Q: What does ML-r2SCAN give for Ca2TiFe4As4 [Pm, monoclinic]?
A: The ρλ product along the best axis is 69 ×10⁻¹⁶ Ω m².

Q: What does ML-r2SCAN give for Mg4Ga4NiPd2Pt [Cmcm, orthorhombic]?
A: The ρλ product along the best axis is 10.7 ×10⁻¹⁶ Ω m².